According to ML-r²SCAN+rVV10, amorphous Y81Nb10Hf9 oxide (remark: a learned potential made the glass) has a formation energy per atom of -3.7 eV per atom.
At the ML-DFT (r2SCAN) level, a Ga3Os7Ir20(013) slab [#38] shows an E_surf of 2.6 J/m².
According to ML-DFT (r2SCAN), Cu3Cr4O12 [P21] has a predicted band gap of 0.0 eV.
At the ML-r²SCAN+rVV10 level, InZnAsSe [#24] shows a bulk modulus B0 of 61 GPa.
According to ML-DFT (r2SCAN), TlRhMg [#63] has a shear modulus μ of 27 GPa.
According to ML-r²SCAN+rVV10, Ca2TaInGaAs3 [P3m1] has a shear modulus μ of 36 GPa.
According to ML-r²SCAN+U, a VNp2NaO6(110) slab [#15] (from the bulk band edges) has an IP of 3.4 eV.
At the ML-DFT (r2SCAN) level, La2NI3 [#60] shows an electronic dielectric permittivity εel (r2SCAN meta-GGA) of 5.1.
According to ML-DFT (r2SCAN), HfPt2As [#63] has a predicted band gap of 0.0 eV.
According to ML-r²SCAN+rVV10, Hf(0001) bonded to Nb2C(01−11) (anti-CdI2 type) (remark: this method failed a lab check) has a work of separation W_sep of 4.2 J/m².
According to ML-DFT (r2SCAN), a Bi3Cr2Sc3S12(100) slab [#2] (from the bulk band edges) has an IP of 5.6 eV.
According to ML-r²SCAN+rVV10, As2S [P-3m1] (remark: without LO-TO splitting) has a highest-frequency Γ mode without LO–TO splitting of 321 cm⁻¹.
At the ML-DFT (r2SCAN) level, Sr9Ca6Al6Ga4P20 [P-1] (at 300 K) shows an isotopically pure lattice thermal conductivity of 2.0 W m-1 K-1.
According to ML-DFT (r2SCAN), Ti2GaTe2Pt2 [#123] has an unscreened plasma frequency of 3.1 eV.
According to ML-r²SCAN+rVV10, P2/c ZnWO4(110) on P2/c ZnWO4(110), fit 4 (remark: this method failed a lab check) has a work of separation W_sep of 1.2 J/m².
At the ML-r²SCAN+rVV10 level, a Ba3GeC(310) slab [#221] shows an E_surf of 0.5 J/m².
At the ML-DFT (r2SCAN) level, TaGaCa2O6 [#12] shows a hole effective mass mh* of 2.0 m_0.
According to ML-hybrid DFT (HSE06), a WK3O3F3(0001) slab [#146] (from the bulk band edges) has an IP of 6.5 eV.
At the ML-r²SCAN+rVV10 level, a Zn2CaSb2(10-12) slab [#164] (from the bulk band edges) shows an IP of 4.0 eV.
At the ML-DFT (r2SCAN) level, Th2C2S [#15] shows a shear modulus μ of 60 GPa.
At the ML-r²SCAN with hybrid band edges level, amorphous Ti0.9Dy0.1O1.95 on 4H-SiC (remark: a learned potential made the glass; this method failed a lab check; 4f levels left out) shows a conduction-edge offset (Ti0.9Dy0.1O1.95 minus 4H-SiC) of -0.4 eV.
At the ML-hybrid DFT (HSE06) level, MgAgAs-type PtErSb (remark: 4f levels left out) shows a predicted band gap of 0.5 eV.
According to ML-r²SCAN+rVV10 with HSE06 band edges, Re(0001) on GaN(11−20) (wurtzite structure) has a Schottky barrier to the conduction band of 1.1 eV.
At the ML-r²SCAN and HSE06 level, TmLiKF5 [#14] shows a clamped-ion dielectric permittivity ε(∞) of 2.1.